# Predictions of a model fitted to DFT for materials that may not exist (not calculations)

With ML-r2SCAN+rVV10 with HSE06 band edges, we obtain for Au(001) on top of MgF₂(101) an electron Schottky barrier of 3.82 eV.
Calculations on Hf(0001) on top of β-silicon nitride-type Si₃N₄(101̄0) with ML-r2SCAN+rVV10 with HSE06 band edges yield an electron Schottky barrier of 2.92 eV.
With ML-r2SCAN+rVV10 with HSE06 band edges, we obtain for Ti(0001) on SiC(11−20) (4H structure) an electron Schottky barrier of 1.26 eV.
Calculations on Rh(001) on top of SrHfO₃(001) with ML-r2SCAN+rVV10 with HSE06 band edges yield an electron Schottky barrier of 2.43 eV.
With ML-r2SCAN+rVV10 with HSE06 band edges, we obtain for Co(0001) on top of 4H-type SiC(112̄0) an electron Schottky barrier of 1.49 eV.
Calculations on Ru(0001) on top of AlF₃(011̄2) with ML-r2SCAN+rVV10 with HSE06 band edges yield an electron Schottky barrier of 2.34 eV.
With ML-r2SCAN+rVV10 with HSE06 band edges, we obtain for Ni(111) on top of diamond-type C(111) an electron Schottky barrier of 3.97 eV.
Calculations on Ir(111) on top of YAlO₃(100) with ML-r2SCAN+rVV10 with HSE06 band edges yield an electron Schottky barrier of 3.83 eV.
With ML-r2SCAN+rVV10 with HSE06 band edges, we obtain for Ti(0001) on top of Pb-terminated PbTiO₃(100) an electron Schottky barrier of 0.53 eV.
With ML-r2SCAN+rVV10 with HSE06 band edges, we obtain for Nb(110) on top of ZnAl₂O₄(001) an electron Schottky barrier of 1.87 eV.
Calculations on RuAl(110) on top of YTaO₄(1̄11) with ML-r2SCAN+rVV10 with HSE06 band edges yield an electron Schottky barrier of 1.87 eV.
With ML-r2SCAN+rVV10 with HSE06 band edges, we obtain for Tl(0001) on top of Na₂O(110) an electron Schottky barrier of 0.80 eV.
With ML-r2SCAN+rVV10 with HSE06 band edges, we obtain for AgMg(110) on top of CaO(110) an electron Schottky barrier of 1.72 eV.
Calculations on Pd(111) on top of KCl(110) with ML-r2SCAN+rVV10 with HSE06 band edges yield an electron Schottky barrier of 3.06 eV.
With ML-r2SCAN+rVV10 with HSE06 band edges, we obtain for TiN(001) on top of NaCl(001) an electron Schottky barrier of 1.65 eV.
Calculations on Ag(001) on top of CaTiO₃(100) with ML-r2SCAN+rVV10 with HSE06 band edges yield an electron Schottky barrier of 0.23 eV.
With ML-r2SCAN+rVV10 with HSE06 band edges, we obtain for Au(001) on La2SiO5(−101) (X1 oxyorthosilicate structure) an electron Schottky barrier of 3.55 eV.
Calculations on Pb(111) on top of MgF₂(101) with ML-r2SCAN+rVV10 with HSE06 band edges yield an electron Schottky barrier of 2.65 eV.
Calculations on Tl(0001) on top of InTaO₄(1̄11) with ML-r2SCAN+rVV10 with HSE06 band edges yield an electron Schottky barrier of 1.86 eV.
Calculations on Na(110) on top of AlF₃(112̄0) with ML-r2SCAN+rVV10 with HSE06 band edges yield an electron Schottky barrier of 1.48 eV.
Calculations on Ag(111) on top of GaN(112̄0) with ML-r2SCAN+rVV10 with HSE06 band edges yield an electron Schottky barrier of 1.28 eV.
With ML-r2SCAN+rVV10 with HSE06 band edges, we obtain for Nb(110) on top of SrMoO₄(112) an electron Schottky barrier of 0.70 eV.
Calculations on AgMg(110) on top of LiGaO₂(100) with ML-r2SCAN+rVV10 with HSE06 band edges yield an electron Schottky barrier of 1.23 eV.
Calculations on W(110) on C(001) (diamond structure) with ML-r2SCAN+rVV10 with HSE06 band edges yield an electron Schottky barrier of 4.23 eV.